Estimated by a model fitted to DFT

Cmcm NiB(111) on R-3m RbLuS2(10-11) was studied in ML-predicted r²SCAN+rVV10 (remark: this method failed a lab check: work of separation), where its work of separation equals 0.47 J/m².
Within ML-predicted r²SCAN+rVV10, cubic Cu(110)/cubic K$_3$AuO(100) (remark: this method failed a lab check: work of separation) is found to have a work of separation of 1.02 J/m².
Within ML-predicted r²SCAN+rVV10, cubic Ag(111)/orthorhombic NiSi(001) is found to have a work of separation of 2.26 J/m².
Within ML-predicted r²SCAN+rVV10, R-3m Sr2NI(0001) on Pnma YCuS2(001) is found to have a work of separation of 0.96 J/m².
cubic TmIn$_3$(110)/cubic YH$_2$(110) was studied in ML-predicted r²SCAN+rVV10, where its work of separation equals 1.58 J/m².
LaInO$_3$(100) covered by Co(0001) was studied in ML-predicted r²SCAN+rVV10 (remark: this method failed a lab check: a work of adhesion's change between two substrates), where its work of separation equals 1.85 J/m².
Within ML-predicted r²SCAN+rVV10, hexagonal Ti$_3$AlC$_2$(0001)/hexagonal Re(0001) is found to have a work of separation of 5.16 J/m².
Fd-3m LiZn(111) on R-3m Sb(0001) was studied in ML-predicted r²SCAN+rVV10, where its work of separation equals 1.06 J/m².
Within ML-predicted r²SCAN+rVV10, hexagonal Hf(10$\bar{1}$0)/orthorhombic RuAl$_2$(101) (remark: this method failed a lab check: work of separation) is found to have a work of separation of 3.73 J/m².
Within ML-predicted r²SCAN+rVV10, Fd-3m SrPd2(111) on Pnma PbBr2(001) (remark: this method failed a lab check: work of separation) is found to have a work of separation of 1.05 J/m².
Within ML-predicted r²SCAN+rVV10, Pn-3m Cu2O(110) on I-42m Cu2ZnGeS4(110) is found to have a work of separation of 1.16 J/m².
orthorhombic PtSi(100)/tetragonal TiGa$_3$(112) was studied in ML-predicted r²SCAN+rVV10, where its work of separation equals 2.5 J/m².
tetragonal Ti$_2$N(110)/TiO$_2$(100) (P4$_2$/mnm) was studied in ML-predicted r²SCAN+rVV10 (remark: this method failed a lab check: work of separation), where its work of separation equals 2.91 J/m².
Within ML-predicted r²SCAN+rVV10, cubic RuAl(100)/orthorhombic Mo$_2$C(101) is found to have a work of separation of 6.14 J/m².
Within ML-predicted r²SCAN+rVV10, Ta$_2$C(0001) covered by Sn(100) (remark: this method has passed no lab check, and failed one on pairs that react) is found to have a work of separation of 3.23 J/m².
TiAl(101) on Li3PO4(010) (lithiophosphate structure) was studied in ML-predicted r²SCAN+rVV10 (remark: this method failed a lab check: a work of adhesion's change between two substrates), where its work of separation equals 0.87 J/m².
Within ML-predicted r²SCAN+rVV10, cubic NbIr$_3$(100)/tetragonal Sr$_2$TiO$_4$(001) (remark: this method failed a lab check: work of separation) is found to have a work of separation of 2.53 J/m².
Within ML-predicted r²SCAN+rVV10, Cmcm LaRh(010) on Fd-3m Ge(100) (remark: this method failed a lab check: work of separation) is found to have a work of separation of 3.08 J/m².
Within ML-predicted r²SCAN+rVV10, cubic FeNi$_3$(110)/cubic Ag(110) is found to have a work of separation of 2.53 J/m².
tetragonal Ir$_3$Si(001)/orthorhombic Y$_3$TaO$_7$(010) was studied in ML-predicted r²SCAN+rVV10 (remark: this method failed a lab check: work of separation), where its work of separation equals 1.64 J/m².
Within ML-predicted r²SCAN+rVV10, TiSi$_2$(010) (Cmcm)/cubic MgAg(100) is found to have a work of separation of 2.08 J/m².
Within ML-predicted r²SCAN+rVV10, TiSi$_2$(010) (Fddd)/hexagonal WC(10$\bar{1}$1) is found to have a work of separation of 3.7 J/m².
hexagonal Dy(10$\bar{1}$0)/cubic ScPt$_3$(100) was studied in ML-predicted r²SCAN+rVV10, where its work of separation equals 4.29 J/m².
cubic Ni$_3$Si(111)/hexagonal CaIn$_2$P$_2$(0001) was studied in ML-predicted r²SCAN+rVV10 (remark: this method failed a lab check: work of separation), where its work of separation equals 2.39 J/m².
cubic CuAu$_3$(111)/tetragonal TiAlN$_2$(001) [rock salt (100)] was studied in ML-predicted r²SCAN+rVV10, where its work of separation equals 2.2 J/m².
Within ML-predicted r²SCAN+rVV10, tetragonal MnIr(110)/orthorhombic IrSi(010) is found to have a work of separation of 4.3 J/m².
Within ML-predicted r²SCAN+rVV10, rutile-type GeO$_2$(100) covered by Ce(111) (remark: this method failed a lab check: a work of adhesion's change between two substrates) is found to have a work of separation of 4.07 J/m².
Within ML-predicted r²SCAN+rVV10, rhombohedral Bi(0001)/hexagonal Pm(0001) is found to have a work of separation of 1.76 J/m².
Bi(0001) on C-ended WC(0001) (tungsten carbide structure) was studied in ML-predicted r²SCAN+rVV10 (remark: this method has passed no lab check, and failed one on pairs that react), where its work of separation equals 1.54 J/m².
Within ML-predicted r²SCAN+rVV10, cubic TiC(100)/cubic AlSb(110) (remark: this method failed a lab check: work of separation) is found to have a work of separation of 1.09 J/m².
Within ML-predicted r²SCAN+rVV10, TiO$_2$(100) (P4$_2$/mnm)/tetragonal LuPO$_4$(100) is found to have a work of separation of 0.48 J/m².
cubic Na(110)/cubic TiN(100) was studied in ML-predicted r²SCAN+rVV10, where its work of separation equals 0.5 J/m².